# Predictions of a model fitted to DFT for known or invented materials

Within ML-r2SCAN meta-GGA, Ca3C3Se (#1) is found to have a 13 component of the elastic stiffness tensor in Voigt notation of 38 GPa.

Ho6SnGe2Se3 (#12) was studied in ML-r2SCAN+rVV10, where its ρλ product along the best axis equals 50.6 ×10⁻¹⁶ Ω m².

IrRh2Te6 (#162) was studied in ML-r2SCAN+rVV10, where its hyperbolic window width equals 0.000 eV.

TaZn4Cu3As4O19 (#150) was studied in ML-r2SCAN meta-GGA, where its predicted hydrostatic deformation potential of the gap (dE_g/dlnV) equals -0.71 eV.

LaYCo2 (#38) was studied in ML-r2SCAN meta-GGA, where its universal anisotropy index A^U equals 0.60.

Within ML-r2SCAN meta-GGA, CePt3Sn (#107) is found to have a DOS at E_F with SOC of 0.72 per eV per atom.

Within ML-r2SCAN with spin–orbit coupling, K2NaTlAs2 (#72) is found to have a conduction-band spin splitting Δ_c of 0.0 meV.

HfTa2N (#129) was studied in ML-r2SCAN meta-GGA (remark: probably metallic, and in good metals electrons carry most of the heat), where its κ_ph,min equals 0.86 W/m·K.